Surrogate-model predictions

HfSiO4 [I41/amd], Cl on O's site next to interstitial Mn
functional: ML-HSE06
pair binding energy (isolated defects minus complex) for (Cl_O–Mn_i)^•••• from Cl_O^• + Mn_i^•••: -1.15 eV

BAs (boron monoarsenide) [F-43m, No. 216], selenium interstitial migration, zinc-blende, charge state +2
functional: ML-estimated r²SCAN
migration barrier: 1.89 eV

diamond cubic elemental silicon [Fd-3m, No. 227], nearest-neighbor Pd_Si–N_Si pair
functional: ML-predicted HSE06
pair binding energy (isolated defects minus complex) for EF at the CBM: 1.56 eV

InP (indium monophosphide) [F-43m, No. 216], vanadium interstitial migration, zinc-blende, charge state +1
functional: ML-estimated r²SCAN
migration barrier: 1.02 eV

monoclinic ZrO2 [P21/c], C on O's site next to Se on O's site
functional: surrogate HSE06
remark: shallow levels aren't counted
(0/2−) charge transition level below the CBM: 1.75 eV

monoclinic HfO2 [P21/c], Se on O's site next to W on Hf's site
functional: estimated HSE06
remark: shallow levels aren't counted
(3−/4−) charge transition level above the VBM: 5.64 eV

rutile GeO2 [P42/mnm], Ca on Ge's site next to a vacancy of Ge
functional: estimated HSE06
remark: shallow levels aren't counted
(+/0) charge transition level above the VBM: 0.42 eV

cassiterite (tin(IV) oxide), nearest-neighbor Sc_Sn–Mg_Sn pair
functional: estimated HSE06
remark: shallow levels aren't counted
(2−/3−) charge transition level below the CBM: 0.7 eV